| Compound | Symmetry | Case | Method | Remark | Donor level (+/0) below Ec [eV] |
|---|---|---|---|---|---|
| ordered Sr0.2Ca0.8O | C2/m | Al_Ca center | ML-HSE | further charges may be stable | 0.4 |
| InGaN2 | I-42d | interstitial H | ML-HSE | further charges may be stable | 0.0 |
| calcium silver bismuth sulfide (Ca2AgBiS4) | Fmm2 | substitutional vanadium impurity at the calcium site | ML-DD-RSH-CAM | further charges may be stable | 0.9 |
| Li2CdGeS2Se2 | Fmm2 | N_Ge center | ML-HSE | further charges may be stable | 1.3 |
| Mo2O4(P2O7) | Pnma | N_O center | ML-DD-RSH-CAM | further charges may be stable | 3.7 |
| distrontium titanate | I4/mmm | La_Sr center | ML-HSE | further charges may be stable | 0.0 |
| strontium carbodiimide | R-3m | N_i center | ML-DD-RSH-CAM | further charges may be stable | 3.9 |
| aluminum manganese oxide (Al2MnO5) | Pnnm | Mn_i center | ML-HSE | further charges may be stable | 1.1 |